Neural-network predictions for possibly hypothetical materials (not simulated directly).

[ML-r²SCAN+U and HSE06] F18In2Mn5 (space group P2221, orthorhombic): optical permittivity ε_opt = 2.50
[ML-DFT-r2SCAN] Hf6In9Ir4Pt2 (space group C2/m, monoclinic): rigidity modulus = 55 GPa
[ML-DFT-HSE06] AgIrLa2O12W2 (space group R-3, rhombohedral): predicted VBM–CBM gap = 1.65 eV
[ML-DFT-r2SCAN] Li2O7Os2Sr(001) slab (space group I4/mmm, tetragonal): E_vac − E_VBM = 3.81 eV
[ML-DFT-HSE06] Al3B4Ge2O17Sr2 (space group P-1, triclinic): predicted VBM–CBM gap = 0.13 eV
[ML-r²SCAN+rVV10] Ba2K3S6U (space group C2/m, monoclinic): CBM effective mass = 8.7 m_e
[ML-r²SCAN+rVV10 with HSE06 band edges] hexagonal C(0001)/NdCuS2(110) interface (remark: this method failed a lab check; 4f levels left out): n-type SBH = 1.36 eV
[ML-r²SCAN+U and HSE06] clinopyroxene CaGe2MnO6: ε(0) = 9.9
[ML-r²SCAN with HSE06 band edges] TiZn2/c-BN(110) (remark: this method failed a lab check): n-type SBH = 3.04 eV
[an ML model of the study of adsorption in HSE06+D4 (starting from r²SCAN+rVV10's structures)] Zn5Te4S (space group P3m1), (11-20) surface: E_ads(S) from HSE06+D4 = 0.53 eV
[ML-DFT-r2SCAN] La3Sn7 on ZnS(110): specific interface energy γi = -0.41 J m-2
[ML-r²SCAN+rVV10] Rh(001) on WO2(100) (tugarinovite structure) (remark: this method failed a lab check): work of separation = 2.54 J m-2